Machine-learning estimates, not calculations

When the Cl_Si-Fe_i pair in Si-I is calculated with ML-estimated HSE06, the binding energy (positive if they attract) (Cl_Si(+1) + Fe_i(+1) → Cl_Si–Fe_i(+2)) is 0.72 eV.

When a single As atom replacing Si in the first coordination shell of a single Mn atom replacing Si in 4H-SiC is calculated with ML-predicted HSE06, the binding energy (positive if they attract) (As_Si(+1) + Mn_Si(+1) → As_Si–Mn_Si(+2)) is -0.41 eV.

We ran estimated HSE06 on Ga on O's site next to Ga on Si's site in α-quartz SiO2 in P3221 and found that its complex binding energy, Ga_O(+3) + Ga_Si(-1) → Ga_O–Ga_Si(+2) is 4.68 eV.

We ran ML-HSE06 on Fe on Ga's site next to W on Ga's site in wurtzite GaN in P63mc and found that its association energy for Fe_Ga(0) + W_Ga(+2) → Fe_Ga–W_Ga(+2) is 0.32 eV.

When substitutional Sn on the Si site immediately neighbouring Ga substituting for Si in β-Si3N4 is calculated with estimated HSE06 (remark: shallow levels aren't counted), the ε(-1/-3) referenced to the valence band edge is 4.68 eV.

We ran ML-HSE06 on Ta at a site normally held by Zr immediately neighbouring one Sr atom in place of a host Hf atom in Hf0.5Zr0.5O2 in hafnia's polar orthorhombic form, with Hf and Zr in alternate (001) planes (remark: shallow levels aren't counted) and found that its ε(+2/+1) above the valence band maximum is 0.54 eV.

We ran ML-HSE06 on the Li_Al-Na_Al complex in wurtzite AlN and found that its fixed-charge binding energy (q = -3) is -0.41 eV.

When the Fe_Zn-Si_Zn complex in zincite (ZnO) is calculated with ML-predicted HSE06, the energy released by the reaction Fe_Zn(0) + Si_Zn(+2) → Fe_Zn–Si_Zn(+2) is 0.07 eV.

When a nearest-neighbor pair of a V_La vacancy and Ag at a La site in rhombohedral LaAlO3 is calculated with estimated HSE06 (remark: shallow levels aren't counted), the ε(-4/-5) − E_V is 1.78 eV.

We ran ML-estimated HSE06 on Mg on W's site next to O on S's site in 2H-WS2 and found that its binding energy of the pair in charge state -2 is 0.67 eV.

When the +1 state of Ga atom at an interstitial site in rutile TiO2 is calculated with estimated HSE06, the kinetic barrier to long-range diffusion is 0.71 eV.

We ran ML-predicted HSE06 on the 1NN complex of one Be atom in place of a host Zr atom with one N atom in place of a host O atom in monoclinic ZrO2 and found that its pair binding energy at total charge +2 is 4.04 eV.